SrCaMgN2 (Cmc21, no. 36), Ca and Sr on each other's sites, charge: 0 by ML-r²SCAN+rVV10 → close anti-site pair energy 0.32 eV
BaAc2S4 (Pnma, no. 62), Ba and Ac on each other's sites, charge: 0 by ML-r²SCAN+rVV10 → close anti-site pair energy 1.04 eV
Y5AgRuN3 (P4/mmm), Ag and Ru on each other's sites, charge: 0 by ML-r²SCAN → close anti-site pair energy 0.75 eV
ScAl21Ag9As15Se18 (P-4m2), Ag and Al on each other's sites, charge: 0 by ML-r²SCAN+rVV10 → close anti-site pair energy 0.87 eV